Estimates for ideal, clean interfaces

Q: What does ML-predicted r2SCAN+rVV10 give for Pm-3m YZn(110) on Pnma BaCl2(001) (remark: this method failed a lab check: work of separation)?
A: The interfacial work of separation is 0.68 J m-2.

Q: What does ML-predicted r2SCAN+rVV10 give for Fdd2 Ba3P4(100) on I4/mmm Ba3In2O6(001)?
A: The interfacial work of separation is 0.68 J m-2.

Q: What does ML-predicted r2SCAN+rVV10 give for Sr(101̄0) [P6₃/mmc] covered by Ru(101̄1) [P6₃/mmc]?
A: The interfacial work of separation is 2.56 J m-2.

Task: estimate the ML-predicted r2SCAN+rVV10 result for ScSb(100) [Fm3̄m] covered by Zr₃Al₃C₅(0001) [P6₃/mmc].
Answer: interfacial work of separation 1.66 J m-2

Task: estimate the ML-predicted r2SCAN+rVV10 result for Pm-3m Cu3Au(111) on Fm-3m Rh(100).
Answer: interfacial work of separation 3.84 J m-2

Task: estimate the ML-predicted r2SCAN+rVV10 result for ZnO(101̄0) [P6₃mc] covered by Pd₃Te₂(110) [Cmcm] (remark: this method failed a lab check: work of separation).
Answer: interfacial work of separation 1 J m-2

Q: What does ML-predicted r2SCAN+rVV10 give for a film of Ce(111) on B-terminated AlB₂(0001) (aluminium diboride structure) (remark: this method has passed no lab check, and failed one on pairs that react)?
A: The interfacial work of separation is 3.95 J m-2.

Q: What does ML-predicted r2SCAN+rVV10 give for Mo(100) [Im3̄m] covered by Nb₃Si(100) [P4₂/n]?
A: The interfacial work of separation is 4.84 J m-2.

Q: What does ML-predicted r2SCAN+rVV10 give for Pm-3m Ti3InN(100) on P4/mmm BaNb4O6(001)?
A: The interfacial work of separation is 3.59 J m-2.

Q: What does ML-predicted r2SCAN+rVV10 give for YScO₃(001) [Pnma] covered by ZrOS(110) [P2₁3]?
A: The interfacial work of separation is 2.03 J m-2.

Task: estimate the ML-predicted r2SCAN+rVV10 result for Y₅Si₃(101̄0) [P6₃/mcm] covered by AlB₂(101̄2) [P6/mmm].
Answer: interfacial work of separation 2.76 J m-2

Q: What does ML-predicted r2SCAN+rVV10 give for CrB₄(100) [Pnnm] covered by Hf(0001) [P6₃/mmc]?
A: The interfacial work of separation is 5.93 J m-2.